Estimates from a network trained on simulations for possibly hypothetical materials

formula	space group	method	imaginary part of the interband dielectric function at 0.75 eV
La5Al15In20BiSb3	P4mm	ML-r²SCAN	91
Mn2O	I4/mcm	ML-r²SCAN	12.4
ZrAuZn2	F-43m	ML-r²SCAN	4.10
La2Au4AgMo3	P1	ML-r²SCAN	44.9
CaOCo8B2	P6/mmm	ML-r²SCAN	53
Ba2Sr2MnAl6NiSn4	I-4m2	ML-r²SCAN	21.4
HGe6Ga12	R-3	ML-r²SCAN	78
LaRu5Ga2	Immm	ML-r²SCAN	62